A fitted model's guesses for known or invented materials (not simulated directly).

Task: estimate the ML-r²SCANh result for LiAg₂₃(PO₄)₈ (space group I-4, No. 82).
Answer: predicted electronic band gap 1.43 eV

Q: What does ML-r2SCAN give for the (010) Ca₈Cd₇PdO₁₆ surface (space group C2/m, No. 12)?
A: The surface energy γ is 0.98 J/m^2.